{"compound": "LiO6PrSi2", "space_group": "C2/c", "system": "(110)-oriented surface", "method": "ML-r²SCAN", "remark": "4f levels left out", "E_vac − E_VBM [eV]": 6.91}
{"compound": "bilayer PdSI2", "method": "ML-r2SCAN+rVV10", "remark": "this method failed a lab check", "interfacial work of separation [J/m2]": 0.280}
{"compound": "Fm-3m ZrN(100) on Pm-3m BaSnO3(100)", "method": "ML-r2SCAN+rVV10", "remark": "this method failed a lab check", "separation work [J/m2]": 2.92}
{"compound": "Ir2Ag", "space_group": "I4/mmm", "method": "ML-r²SCAN", "elastic shear modulus [GPa]": 109}
{"compound": "Fe2Ru3SnZn7Zr", "space_group": "Amm2", "system": "(011)-oriented surface", "method": "ML-r²SCAN", "ΔE_O* (r2SCAN) [eV]": -1.14}
{"compound": "ordered InAs0.75P0.25", "space_group": "Pmm2", "system": "(111)-oriented surface", "method": "ML-r2SCAN+rVV10", "surface formation energy [J/m2]": 0.82}
{"compound": "La2SeSn", "space_group": "Pnna", "method": "ML-r2SCAN+rVV10", "Drude plasma frequency [eV]": 1.52}
{"compound": "TiSi2(010) (Cmcm) on orthorhombic Ba5Sb4(100)", "method": "ML-r2SCAN+rVV10 with HSE06 band edges", "remark": "this method failed a lab check", "electron barrier height [eV]": 0.26}